Surrogate-model predictions

Within ML-estimated r2SCAN meta-GGA, Si-vacancy-assisted migration of Si-site Ta in 3C-SiC (space group F-43m) (neutral) is found to have a migration barrier of 4.88 eV.
Within ML-HSE06 hybrid DFT, W diffusing interstitially in polar orthorhombic HfO₂ (space group Pca2₁) (+3 charge state) is found to have a migration barrier of 3.1 eV.